Approximate values from a learned model for real and hypothetical materials (not calculations).

Q: What does ML-r2SCAN give for monoclinic La-V-Mo compound LaV₂Mo₈ (space group C2/m, monoclinic)?
A: The Drude plasma frequency is 3.97 eV.